Read every value below as a machine-learned estimate of what the stated method would give, not as a calculation or measurement. Some random noise has been added.

[estimated HSE06] The pair binding energy (energy of the isolated neutral defects minus that of the neutral pair) for the Zn interstitial in the first coordination shell of B occupying one Zn site in zinc-blende ZnSe is about 0.75 eV.
Within estimated HSE06, the defect-pair binding energy (all species neutral, positive for attraction) for the O vacancy next to a single Ni atom replacing Ga in β-Ga2O3 comes to 0.3 eV.
The short answer is that the estimated HSE06 pair binding strength (energy by which the neutral pair lies below its separate neutral constituents) for Bi occupying one N site paired with a single Bi atom replacing O at nearest-neighbour distance in Si2N2O is 0.8 eV.
For a system consisting of the nearest-neighbour configuration of a single Al interstitial and an extra O atom between lattice sites in Hf0.5Zr0.5O2 in hafnia's polar orthorhombic form, with Hf and Zr in alternate (001) planes, the estimated HSE06 defect-pair binding energy (all species neutral, positive for attraction) is about 5.14 eV.
When a defect pair in GaAs (F-43m) with a single C atom replacing Ga next to one Be atom in place of a host Ga atom is treated with estimated HSE06, the defect-pair binding energy (all species neutral, positive for attraction) is 0.8 eV.
Estimated HSE06 | S occupying one Te site in the first coordination shell of a single Br atom replacing Te in zinc-blende CdTe | binding energy (cost of moving the two defects far apart, all species neutral) | about 0.1 eV
For the defect-pair binding energy (all species neutral, positive for attraction) for substitutional Sb on the Y site and the H_i defect on neighbouring sites in Y2O3 (Ia-3), the estimated HSE06 value is 1.5 eV.
The defect-defect binding energy obtained with estimated HSE06 for rutile TiO2 containing interstitial Mn and P at a site normally held by O as nearest neighbours (remark: all defects neutral) is 1.78 eV.
Q: What is the estimated HSE06 pairing energy (isolated neutral defects minus neutral pair, positive if bound) for β-Ga2O3 with the Cl-on-O substitution sitting right next to Na substituting for Ga? A: about 4.3 eV.
The estimated HSE06 value of the neutral-pair binding energy (positive when the pair is more stable than its separate neutral parts) for SrTiO3 with substitutional Cu on the Ti site sitting right next to the Na-on-Sr substitution is -0.2 eV.
We consider an extra Pd atom between lattice sites adjacent to S on the O sublattice in cuprite Cu2O, for which the estimated HSE06 neutral-pair binding energy is about 1.0 eV.
For one Co atom in an interstitial position with an interstitial Hf atom as its nearest neighbour in CdTe (remark: all defects neutral), the pair binding energy expected from estimated HSE06 is 2.7 eV.
The short answer is that the estimated HSE06 neutral-state binding energy for the nearest-neighbour pair of a single Te atom replacing O and a single Ag atom replacing Ga in β-Ga2O3 is about 1.2 eV.
The pair binding strength (energy by which the neutral pair lies below its separate neutral constituents) obtained with estimated HSE06 for interstitial B paired with the Al interstitial at nearest-neighbour distance in Cu2O (Pn-3m) is 1.42 eV.
The defect-defect binding energy obtained with estimated HSE06 for the 1NN complex of the Mo interstitial with Cu at a site normally held by Al in θ-Al2O3 (remark: all defects neutral) is 7.06 eV.
Property: neutral complex binding energy; system: a single Ni atom replacing Ca immediately neighbouring the P_Ca substitutional defect in fluorite CaF2; estimated HSE06 value: about 1.73 eV.
